Estimates, from a fitted model

Columns: ML-estimated coefficient of thermal expansion [10⁻⁶ K⁻¹]; ML-estimated Vickers hardness [gigapascals]
ZrBr4, 29.2 0.73
BiSb, 12.2 0.332
AgBi5S8, 15.2 1.20
Ti2AlC0.25Li0.75, 11.3 4.69
Mn0.493Fe0.2968Sc2.1762O4, 6.8 9.5
Sc0.14In0.86, 22.3 0.76
Ba3Er2H2O5 [I4/mmm], 12.7 4.70
Na0.99Fe0.29Ni0.71O2, 12.6 6.6